Machine-learning estimates, not calculations

Crystal; Functional; Remark; Result
Pm-3m BaNbO3(110) on Fm-3m Ir(111); estimated r2SCAN+rVV10; -; work per unit area to separate the interface into two free surfaces 2.22 J m⁻²
Fm-3m NaI(100) on F-43m GaN(111)A; estimated r2SCAN+rVV10; -; work per unit area to separate the interface into two free surfaces 0.61 J m⁻²
Pm-3m NiAl(110) on I4/mmm In(110); estimated r2SCAN+rVV10; -; work per unit area to separate the interface into two free surfaces 1.7 J m⁻²
Ru4Si3(001) (Pnma)/TiSi(210) (Pnma) stack; estimated r2SCAN+rVV10; -; work per unit area to separate the interface into two free surfaces 3.16 J m⁻²
Ag2BaSnS4(001) (I222)/CdTe(110) (F-43m) stack; estimated r2SCAN+rVV10; -; work per unit area to separate the interface into two free surfaces 0.34 J m⁻²
Mo(110) (Im-3m)/Ta(100) (Im-3m) stack; estimated r2SCAN+rVV10; -; work per unit area to separate the interface into two free surfaces 4.82 J m⁻²
Ni3Sn4(100) (C2/m)/AlInN2(100) (Pmc21) [wurtzite (11-20)] stack; estimated r2SCAN+rVV10; this method failed a lab check: work of separation; work per unit area to separate the interface into two free surfaces 2.31 J m⁻²
Pm-3m TaIr3(100) on Pm-3m CoGa(110); estimated r2SCAN+rVV10; -; work per unit area to separate the interface into two free surfaces 4.65 J m⁻²
Zr2Si(211) (I4/mcm)/CsPbF3(110) (Pm-3m) stack; estimated r2SCAN+rVV10; this method failed a lab check: work of separation; work per unit area to separate the interface into two free surfaces 1.18 J m⁻²
Pm-3m Sc3InN(100) on I41/amd ScPO4(110); estimated r2SCAN+rVV10; this method failed a lab check: work of separation; work per unit area to separate the interface into two free surfaces 1.35 J m⁻²
Fm-3m Rh(110) on P4/mbm YB4(110); estimated r2SCAN+rVV10; -; work per unit area to separate the interface into two free surfaces 4.69 J m⁻²
ZnS(100) (F-43m)/SrH2(100) (Pnma) stack; estimated r2SCAN+rVV10; -; work per unit area to separate the interface into two free surfaces 1.26 J m⁻²
PdSi(101) (Pnma)/BPO4(100) (I-4) stack; estimated r2SCAN+rVV10; this method failed a lab check: work of separation; work per unit area to separate the interface into two free surfaces 0.4 J m⁻²
VTc(110) (Pm-3m)/InP(111)B (F-43m) stack; estimated r2SCAN+rVV10; this method failed a lab check: work of separation; work per unit area to separate the interface into two free surfaces 3.23 J m⁻²
MnPd(101) (P4/mmm)/Hf(0001) (P63/mmc) stack; estimated r2SCAN+rVV10; -; work per unit area to separate the interface into two free surfaces 3.97 J m⁻²
Au(001) on HfGeO4(112) (scheelite structure); estimated r2SCAN+rVV10; this method failed a lab check: a work of adhesion's change between two substrates; reversible work per unit area to separate the interface into two free surfaces 1.04 J m⁻²